Calculated results with some random noise added

approximate HSE06 predicts that the nearest-neighbour pair of a single C atom replacing O and one Mg atom in place of a host Si atom in α-quartz SiO2 (P3221) (remark: C_O–Mg_Si(-3) may not be converged) has a -2/-3 charge-state transition energy above the VBM of 6.38 eV.
approximate HSE06 gives a complex of C in place of one O atom and a C atom occupying an O site in Hf0.5Zr0.5O2 in hafnia's polar orthorhombic form, with Hf and Zr in alternate (001) planes (remark: a level of C_O–C_O may be missing) a (0/-2) level measured from the valence band maximum of 3.91 eV.
approximate HSE06 gives Si on Hf's site next to Si on Hf's site in HfSiO4 (I41/amd) (remark: some electrons of Si_Hf–Si_Hf(-4) may be the host's own; Si_Hf–Si_Hf(-4) may not be converged) a E(-2/-4) − E_VBM of 6.47 eV.
approximate HSE06 predicts that the P-on-C substitution immediately neighbouring the Ti-on-Si substitution in 4H-SiC has a thermodynamic +1/0 level above the valence band of 1.69 eV.
approximate HSE06 gives interstitial oxygen in hexagonal La2O3 (P-3m1) a ε(0/-2) referenced to the valence band edge of 2.52 eV.
approximate HSE06 predicts that the Si_Sc-V_O complex in cubic Sc2O3 (Ia-3) has a transition level above valence band (+1/-1) of 4.83 eV.
approximate HSE06 predicts that C on the O site paired with a Cu_i interstitial in monoclinic HfO2 (remark: a level of C_O–Cu_i may be missing) has a E(0/-1) − E_VBM of 2.93 eV.
approximate HSE06 gives the Ga monovacancy adjacent to substitutional Sn on the Ga site in zinc-blende GaAs (remark: Sn_Ga–v_Ga can rearrange into a lower defect) a 0/-1 charge-state transition energy above the VBM of 0.36 eV.
approximate HSE06 predicts that the B_Ga-Fe_Ga pair in wurtzite GaN has a transition level above valence band (0/-1) of 2.73 eV.
approximate HSE06 predicts that a N_i interstitial beside Bi in place of one Si atom in diamond cubic Si (Fd-3m) has a +1/0 level relative to the VBM of 0.26 eV.
approximate HSE06 predicts that the O_C-P_C complex in diamond (C) has a +1/0 thermodynamic level (from VBM) of 1.96 eV.
approximate HSE06 gives N on O's site next to Si on Ga's site in β-Ga2O3 (C2/m) (remark: N_O–Si_Ga(+5) is lower with its parts further apart; N_O–Si_Ga(+5) has rearranged away from the named sites; the host may rearrange around N_O–Si_Ga(+5); N_O–Si_Ga(+5) may not be converged) a location of ε(+5/+2) above the valence band edge of 0.74 eV.
approximate HSE06 predicts that the Al_Y-O_i pair in cubic Y2O3 (Ia-3) has a (+2/0) level measured from the valence band maximum of 0.7 eV.
approximate HSE06 predicts that the nearest-neighbour configuration of Y on the Zr sublattice and Nb substituting for Zr in baddeleyite (ZrO2) has a -1/-2 charge-state transition energy above the VBM of 4.57 eV.
approximate HSE06 predicts that an yttrium atom occupying a titanium site beside aluminum at a titanium site in anatase TiO2 has a thermodynamic 0/-2 level above the valence band of 0.85 eV.
approximate HSE06 gives La substituting for Zr immediately neighbouring N occupying one O site in zircon, ZrSiO4 a (0/-1) level measured from the valence band maximum of 1.98 eV.
approximate HSE06 predicts that the V_N-H_i pair in wurtzite AlN (remark: the atom fills the vacancy) has a location of ε(+2/0) above the valence band edge of 3.09 eV.
approximate HSE06 gives the 1NN complex of the Hf-on-Si substitution with substitutional Hf on the Si site in beta-Si3N4 (P63/m) (remark: some electrons of Hf_Si–Hf_Si(-3) may be the host's own) a transition level above valence band (-2/-3) of 5.52 eV.
approximate HSE06 predicts that the V_O-H_i pair in sinoite (Si2N2O) (remark: v_O–H_i(+3) is lower with its parts further apart; the atom fills the vacancy) has a ε(+3/+1) − E_V of 0.03 eV.
approximate HSE06 gives Sb on Ge's site next to Sb on Ge's site in germanium a transition level above valence band (+2/0) of 0.84 eV.
approximate HSE06 gives a nearest-neighbor pair of a Cu interstitial and La on the Al site in α-Al2O3 (remark: La_Al–Cu_i(+2) is lower with its parts further apart) a thermodynamic charge transition level (+3/+2) from the valence band of 0.86 eV.
approximate HSE06 predicts that the indium vacancy paired with a fluorine atom at an interstitial site in bixbyite In2O3 (remark: v_In–F_i(0) can rearrange into a lower defect; the host may rearrange around v_In–F_i(0); v_In–F_i(-2) can rearrange into a lower defect; the host may rearrange around v_In–F_i(-2); v_In–F_i can rearrange into a lower defect) has a transition level for 0/-2 relative to the VBM of 2.09 eV.